Estimated by a model fitted to DFT

Crystal & Method & Ideal work of separation [J/m2] \\
\hline
Pnma Cr3C2(100) on P63/mmc Ta2GaC(0001) & ML-r2SCAN+rVV10 & 5.4 \\
trigonal Si$_3$N$_4$(10-10) on rutile CoF$_2$(100) & ML-r2SCAN+rVV10 & 3.4 \\
tetragonal Hf$_3$Ge$_2$(100) on C49 ZrSi$_2$(010) & ML-r2SCAN+rVV10 & 3.8 \\
cubic Nb$_3$Ge(111) on cubic YH$_2$(111) & ML-r2SCAN+rVV10 & 2.4 \\
Cm AlGa3N4(010) [wurtzite (11-20)] on Cmcm Ta3N5(110) & ML-r2SCAN+rVV10 & 1.8 \\
orthorhombic Pt$_2$Ge$_3$(100) on bcc Nb(110) & ML-r2SCAN+rVV10 & 3.7 \\
trirutile Bi$_2$MgO$_6$(110) on cubic C(110) & ML-r2SCAN+rVV10 & 2.8 \\
orthorhombic SrSn(001) on cubic V$_3$Si(110) & ML-r2SCAN+rVV10 & 2.1 \\